Surrogate-model predictions

| Crystal | Functional | Remark | Work of separation [J/m²] |
|---|---|---|---|
| LaCuOS(001)/FeS₂(100) | ML-r2SCAN+rVV10 | - | 1.4 |
| ZrCl₂(0001)/Ba₃Nb₂O₈(0001) | ML-r2SCAN+rVV10 | - | 0.2 |
| SrGa₄(103)/PtSi(011) | ML-r2SCAN+rVV10 | - | 1.9 |
| Co(0001)–WSi₂(110) interface | ML-r2SCAN+rVV10 | this method has passed no lab check, and failed one on pairs that react | 4.3 |
| Pt₃Si(10-1)/ZrRh₃(100) | ML-r2SCAN+rVV10 | - | 4 |
| MoB(001)/Cu₂CdGeTe₄(001) | ML-r2SCAN+rVV10 | this method failed a lab check: work of separation | 1.5 |
| Ru(10-10)/1T'-MoTe₂(001) | ML-r2SCAN+rVV10 | - | 2 |
| VIr₃(110)/Sm₂O₂Se(01-11) | ML-r2SCAN+rVV10 | this method failed a lab check: work of separation | 2 |